CoPt$_{2}$S$_{5}$ [C2/c, no. 15] was studied in ML-DFT (r2SCAN) (remark: without LO-TO splitting), where its highest phonon wavenumber at q = 0 (without LO–TO splitting) equals 396 cm⁻¹. Within ML-r2SCAN with HSE06 band edges, Ni2P on GaN(10-10) (remark: this method failed a lab check) is found to have an n-type Schottky barrier height of 0.93 eV.